Properties predicted by machine learning for real and hypothetical materials.

formula	functional	remark	separation energy per unit area [J m-2]
InZrTe homobilayer	ML-r2SCAN+rVV10	this method failed a lab check	0.428